{"compound": "P2₁/c HfO₂ (111̄)/P6₃mc CdSe (101̄0) heterojunction", "method": "ML-r2SCAN+rVV10 with HSE06 band edges", "conduction offset (film less substrate) [eV]": 2.12}
{"compound": "P6₃/mmc MoS₂ (0001)/F4̄3m BAs (110) heterojunction", "method": "ML-r2SCAN+rVV10 with HSE06 band edges", "conduction offset (film less substrate) [eV]": -0.52}
{"compound": "Fm3̄m PbTe (100)/Amm2 BaTiO₃ (010) heterojunction", "method": "ML-r2SCAN+rVV10 with HSE06 band edges", "conduction offset (film less substrate) [eV]": -0.46}
{"compound": "Pnma SnS (100)/Pnna BiNbO₄ (010) heterojunction", "method": "ML-r2SCAN+rVV10 with HSE06 band edges", "conduction offset (film less substrate) [eV]": -0.80}
{"compound": "Fdd2 Au₂O₃ (010)/F4̄3m ZnS (110) heterojunction", "method": "ML-r2SCAN+rVV10 with HSE06 band edges", "conduction offset (film less substrate) [eV]": -1.16}
{"compound": "Pnma LaGaO₃ (100)/I4̄2d CuInS₂ (110) heterojunction", "method": "ML-r2SCAN+rVV10 with HSE06 band edges", "conduction offset (film less substrate) [eV]": 1.65}
{"compound": "Fm3̄m ThO₂ (111)/F4̄3m GaAs (100) heterojunction, lattice match 2", "method": "ML-r2SCAN+rVV10 with HSE06 band edges", "conduction offset (film less substrate) [eV]": 1.31}
{"compound": "P3̄m1 La₂O₃ (0001)/Fm3̄m PbS (100) heterojunction", "method": "ML-r2SCAN+rVV10 with HSE06 band edges", "conduction offset (film less substrate) [eV]": 2.60}
{"compound": "P3₂21 SiO₂ (011̄1)/P4₂/mnm MgF₂ (110) heterojunction", "method": "ML-r2SCAN+rVV10 with HSE06 band edges", "conduction offset (film less substrate) [eV]": 0.04}
{"compound": "I4/mmm PbF₄ (001)/Fm3̄m NaI (110) heterojunction", "method": "ML-r2SCAN+rVV10 with HSE06 band edges", "conduction offset (film less substrate) [eV]": -4.09}
{"compound": "Pm3̄m KZnF₃ (110)/F4̄3m GaAs (100) heterojunction", "method": "ML-r2SCAN+rVV10 with HSE06 band edges", "conduction offset (film less substrate) [eV]": 0.72}
{"compound": "C2 BaTi₂O₅ (101̄)/Fd3̄m Si (100) heterojunction", "method": "ML-r2SCAN+rVV10 with HSE06 band edges", "conduction offset (film less substrate) [eV]": -0.25}
{"compound": "P4₃2₁2 ZnP₂ (001)/Pnma GdAlO₃ (100) heterojunction", "method": "ML-r2SCAN+rVV10 with HSE06 band edges", "remark": "4f levels left out", "conduction offset (film less substrate) [eV]": -1.59}
{"compound": "P63/mmc BaAgP(10-10) on R-3c Al2O3(0001)", "method": "ML-r2SCAN+rVV10 with HSE06 band edges", "conduction offset (film less substrate) [eV]": -3.32}
{"compound": "Fm3̄m SrF₂ (110)/F4̄3m ZnTe (110) heterojunction", "method": "ML-r2SCAN+rVV10 with HSE06 band edges", "conduction offset (film less substrate) [eV]": 2.11}
{"compound": "F4̄3m InAs (110)/F4̄3m GaAs (110) heterojunction, lattice match 2", "method": "ML-r2SCAN+rVV10 with HSE06 band edges", "conduction offset (film less substrate) [eV]": -1.12}
{"compound": "R3̄m RbSmO₂ (0001)/Fd3̄m Ge (111) heterojunction, lattice match 2", "method": "ML-r2SCAN+rVV10 with HSE06 band edges", "remark": "4f levels left out", "conduction offset (film less substrate) [eV]": 3.40}
{"compound": "Pnma SrZnO₂ (001)/Pm3̄m CsCl (100) heterojunction", "method": "ML-r2SCAN+rVV10 with HSE06 band edges", "conduction offset (film less substrate) [eV]": -1.09}
{"compound": "R3̄c TeO₃ (011̄2)/Fd3̄m Y₂Ti₂O₇ (110) heterojunction", "method": "ML-r2SCAN+rVV10 with HSE06 band edges", "conduction offset (film less substrate) [eV]": -2.65}
{"compound": "R-3m Sr3P2O8(0001) on F-43m GaAs(110), fit 3", "method": "ML-r2SCAN+rVV10 with HSE06 band edges", "conduction offset (film less substrate) [eV]": 5.49}
{"compound": "Amm2 BaTiO3(100) on P-4m2 CdZnTe2(100) [zincblende (110)]", "method": "ML-r2SCAN+rVV10 with HSE06 band edges", "conduction offset (film less substrate) [eV]": -0.57}
{"compound": "Pnma LaLuO₃ (001)/I4/mcm RbN₃ (001) heterojunction", "method": "ML-r2SCAN+rVV10 with HSE06 band edges", "conduction offset (film less substrate) [eV]": 1.60}
{"compound": "I4̄2d CdSiAs₂ (110)/P3̄m1 Mg₃Sb₂ (0001) heterojunction, lattice match 2", "method": "ML-r2SCAN+rVV10 with HSE06 band edges", "conduction offset (film less substrate) [eV]": 0.38}
{"compound": "Fm3̄m Na₂Te (110)/I4̄2d AgGaS₂ (101) heterojunction", "method": "ML-r2SCAN+rVV10 with HSE06 band edges", "conduction offset (film less substrate) [eV]": 0.50}